Estimates for ideal, clean interfaces

cubic Nb3Au(110)/tetragonal XeIF7(001) junction by ML-predicted r2SCAN+rVV10 (remark: this method failed a lab check: work of separation) → W_sep 4.83 J/m2
monoclinic Pd5B2(100)/cubic MgAl2O4(111) junction by ML-predicted r2SCAN+rVV10 (remark: this method failed a lab check: work of separation) → W_sep 2.35 J/m2
tetragonal TiAl3(101)/hexagonal Ni3N(11-21) junction by ML-predicted r2SCAN+rVV10 → W_sep 4.02 J/m2
tetragonal InGaAs2(001) [zincblende (100)]/tetragonal AgLaOS(102) junction by ML-predicted r2SCAN+rVV10 → W_sep 0.92 J/m2
F-43m ScPtSb(110) on P-4m2 Si3Ge(112) [diamond structure (110)] by ML-predicted r2SCAN+rVV10 → W_sep 2.04 J/m2
tetragonal Pd4S(001)/cubic Cu(111) junction by ML-predicted r2SCAN+rVV10 → W_sep 3.39 J/m2
I4/mcm TiSb2(110) on Fm-3m Pd(110) by ML-predicted r2SCAN+rVV10 → W_sep 3.55 J/m2
P63/mmc Be(0001) on F-43m ZnTe(100) by ML-predicted r2SCAN+rVV10 (remark: this method failed a lab check: work of separation) → W_sep 0.82 J/m2
hexagonal Ti2GaC(0001)/rhombohedral BaTiO3(11-20) junction by ML-predicted r2SCAN+rVV10 (remark: this method failed a lab check: work of separation) → W_sep 2.62 J/m2
tetragonal ZrSiS(001)/trigonal BaMg2Sb2(0001) junction by ML-predicted r2SCAN+rVV10 (remark: this method failed a lab check: work of separation) → W_sep 0.45 J/m2
cubic SrMg(111)/cubic TiC(100) junction by ML-predicted r2SCAN+rVV10 → W_sep 1.65 J/m2
cubic Ir(100)/cubic Ca3SnO(100) junction by ML-predicted r2SCAN+rVV10 (remark: this method failed a lab check: work of separation) → W_sep 1.73 J/m2
cubic V3Sb(100)/tetragonal CdZnTe2(100) [zincblende (110)] junction by ML-predicted r2SCAN+rVV10 (remark: this method failed a lab check: work of separation) → W_sep 1.66 J/m2
tetragonal RuIn3(001)/cubic KCl(100) junction by ML-predicted r2SCAN+rVV10 → W_sep 0.3 J/m2
cubic Ni(111)/cubic V3Sb(110) junction by ML-predicted r2SCAN+rVV10 → W_sep 4.68 J/m2
orthorhombic HfGe2(001)/cubic YRh2(100) junction by ML-predicted r2SCAN+rVV10 → W_sep 3.29 J/m2
Fm-3m Al(111) on Pbam Pb3O4(100) by ML-predicted r2SCAN+rVV10 (remark: this method failed a lab check: work of separation) → W_sep 3.17 J/m2
Cmc21 Ag2GeS3(010) on P-3m1 Pr2O3(0001) by ML-predicted r2SCAN+rVV10 → W_sep 1.13 J/m2
triclinic HfZrO4(001) [baddeleyite (001)]/cubic Li3Sb(100) junction by ML-predicted r2SCAN+rVV10 → W_sep 1.22 J/m2
cubic FeNi3(111)/monoclinic Nb2O5(100) junction by ML-predicted r2SCAN+rVV10 (remark: this method failed a lab check: work of separation) → W_sep 1.4 J/m2
hexagonal AlB2(10-11)/trigonal Ge2As2Te5(0001) junction by ML-predicted r2SCAN+rVV10 (remark: this method failed a lab check: work of separation) → W_sep 0.56 J/m2
cubic LuS(100)/hexagonal Re(10-10) junction by ML-predicted r2SCAN+rVV10 → W_sep 2.54 J/m2
W(110) (Im-3m)/tetragonal Mo3B2(110) junction by ML-predicted r2SCAN+rVV10 → W_sep 6.82 J/m2
orthorhombic ZrGe2(010)/orthorhombic TaIrTe4(001) junction by ML-predicted r2SCAN+rVV10 → W_sep 1.04 J/m2
cubic NiAl(110)/tetragonal Sr4As2O(001) junction by ML-predicted r2SCAN+rVV10 (remark: this method failed a lab check: work of separation) → W_sep 0.97 J/m2
CeO2(111) with a Re(0001) overlayer by ML-predicted r2SCAN+rVV10 (remark: this method failed a lab check: a work of adhesion's change between two substrates) → W_sep 2.22 J/m2
tetragonal InGaAs2(100) [zincblende (110)]/tetragonal CdSnP2(101) junction by ML-predicted r2SCAN+rVV10 → W_sep 0.96 J/m2
cubic LaS(100)/cubic InAs(110) junction by ML-predicted r2SCAN+rVV10 (remark: this method failed a lab check: work of separation) → W_sep 1.13 J/m2
Nb2C(01−11) with a Nb(110) overlayer by ML-predicted r2SCAN+rVV10 (remark: this method has passed no lab check, and failed one on pairs that react) → W_sep 4.16 J/m2
I4/m Nb5Te4(110) on Pnma LaAsTe(001) by ML-predicted r2SCAN+rVV10 (remark: this method failed a lab check: work of separation) → W_sep 0.63 J/m2
Rh(001) on Nb2C(0001) (anti-CdI2 structure) by ML-predicted r2SCAN+rVV10 (remark: this method has passed no lab check, and failed one on pairs that react) → W_sep 6.42 J/m2
orthorhombic SrSnO3(001)/cubic Cu2O(110) junction by ML-predicted r2SCAN+rVV10 → W_sep 1.51 J/m2